tetragonal Ge3Ir4Sr2Te (P-4m2, no. 115) / ML-r²SCAN / optical reflectivity R at 633 nm 55.0 %
SrTi4(PO4)6 (R-3) / ML-r2SCAN with spin–orbit coupling / spin-splitting parameter α of the valence band 0.0000 eV Å
tetragonal Bi5GaSr2 (I4/mmm, no. 139) / ML-r2SCAN+rVV10 / visible light transmission (VLT) through a 10 nm film 24.0 %
monoclinic BaHfO7Ti2 (C2, no. 5) / ML-r²SCAN / Debye temperature 404 K
orthorhombic caesium ozonide (CsO3) (Cmcm, no. 63) / ML-r2SCAN with spin–orbit coupling / bandgap (r2SCAN, SOC included) 0.94 eV
cubic lanthanum hexaboride (LaB6) (Pm-3m, no. 221) / ML-r²SCAN / CIELAB lightness 50.1
Fd-3m LaNi2(100) on F-43m YPtSb(110) / ML-r2SCAN+rVV10 with HSE06 band edges (remark: this method failed a lab check) / p-type Schottky barrier height -0.15 eV
tetragonal Ce2MnO2 (I4/mmm, no. 139) / ML-r²SCAN / magnetization 0.168 T
tetragonal Ge4Ir4Sr (P4/mmm, no. 123) / ML-r²SCAN / optical reflectivity R at 550 nm 47.2 %
monoclinic H5LiO8P2 (P21/c, no. 14) / ML-r2SCAN shifted to the HSE06 gap / estimated offset of the absorption onset above the band gap 0.780 eV
Zr3Rh3Al (R3m) / ML-r²SCAN / C_abs/V of a small sphere in water (400–700 nm) 12.5 μm²/μm³
orthorhombic Ba3Cu3Sb8Sr4 (Pmmm, no. 47) / ML-r2SCAN+rVV10 / mean sound velocity vm 2.39 km/s
orthorhombic FGaSe (Amm2, no. 38) / ML-r2SCAN with spin–orbit coupling / bandgap (r2SCAN, SOC included) 2.48 eV
hexagonal Al2RuSc6 (P-62m, no. 189) / ML-r²SCAN / C_abs/V of a small sphere in water (400–700 nm) 17.6 μm²/μm³
Cu2Ti2MnSnO6 (Pm) / ML-r2SCAN+U / calculated density 5.27 g/cc
monoclinic AuB3In2La3Pt9 (C2/m, no. 12) / ML-r²SCAN / imaginary part of the interband dielectric function at 0.5 eV 63
trigonal CsF6KOs (P3m1, no. 156) / ML-r²SCAN / ΔE to next VB (same spin) 0.214 eV
triclinic Al4Be3S7Te2 (P-1, no. 2), v_{Te} center / ML-HSE (remark: further charges may be stable) / (+1/0) level's depth below the conduction band minimum 1.63 eV
tetragonal Ni9WZr2 (I4/mmm, no. 139) / ML-r²SCAN / energetic preference for ferromagnetism over the lowest-lying alternative ordering 1 meV per magnetic atom
hexagonal caesium magnesium bromide (CsMgBr3) (P63/mmc, no. 194) / ML-HSE / clamped-ion polarisability 15.1 Å³ per formula unit
orthorhombic Al2Ca3Pt7 (Pmm2, no. 25) / ML-r²SCAN / position of the reflectivity dip 574 nm
orthorhombic Al2GeY2 (Cmcm, no. 63) / ML-r²SCAN / universal anisotropy factor AU 0.31
orthorhombic AuCo6Ir8Pd3Y2 (Pmm2, no. 25) / ML-r²SCAN / Poisson's coefficient ν 0.317
Ca3MoN3 (P63/m) / ML-r²SCAN / elastic constant C11 117 GPa
tetragonal Co5Mg4Nb (P4/mmm, no. 123) / ML-r²SCAN / cohesion energy 3.60 eV/atom
triclinic Ca3O13P4 (P-1, no. 2) / ML-r2SCAN shifted to the HSE06 gap with spin–orbit coupling / direct-transition absorption onset at α = 10 × 10⁴ cm⁻¹ 8.40 eV
tetragonal Al4InSr2Zn3 (P-4m2, no. 115) / ML-r²SCAN / optical reflectivity R at 633 nm 55.5 %
hexagonal LaMoNb3S14W3 (P-6, no. 174) / ML-r2SCAN+rVV10 / vibrational contribution to the free energy at 1000 K -286 meV per atom
trigonal BiCo11Fe8Y2 (P-3, no. 147) / ML-r²SCAN / CIELAB lightness 79.9
hexagonal Mo2GaC(0001) on top of cubic YPt3(110) / ML-r2SCAN+rVV10 / shortest interatomic distance across the interface 2.53 Å
tetragonal Ba13CrCu2O4 (I-4m2, no. 119) / ML-r2SCAN+rVV10 / density of states at the Fermi level 0.523 per eV per atom
Ga0.375In0.625Sb/AlP heterostructure, (001) orientation, at the in-plane lattice constant of In0.625Al0.375As / ML-HSE06 with spin–orbit coupling / estimated Eg(first layer) 0.193 eV